Machine-learning estimates, not calculations

Compound & Symmetry & System & Functional & Remark & Result \\
\hline
zinc-blende boron nitride & - & Ga substitutional on N next to a Zn substitutional on B & surrogate DFT-HSE06 & shallow levels aren't counted & (3-/2-) charge transition level above the VBM 4.98 eV \\
cubic indium monophosphide & F-43m & Cd substitutional on In next to a Cl substitutional on P & estimated DFT-HSE06 & - & pair binding energy (Cd_In[-] + Cl_P[2+] -> (Cd_In-Cl_P)[+], energy cost of separating the pair) 0.98 eV \\
m-zirconium(IV) oxide & - & C substitutional on Zr next to Li in an interstitial position & ML-estimated DFT-HSE06 & - & pair binding energy (C_Zr[4-] + Li_i[+] -> (C_Zr-Li_i)[3-], energy cost of separating the pair) 2.45 eV \\
zinc-blende SiGe & F-43m & Sc on Si's site next to Sc on Si's site, an ordered alloy & surrogate DFT-HSE06 & - & pair binding energy (neutral defects, energy cost of separating the pair) -0.12 eV \\